Estimated by a model fitted to DFT

a Hf₂Ge (112)/TiB₂ (0001) junction was studied in ML-r2SCAN+rVV10, where its W_sep equals 5.08 J/m^2.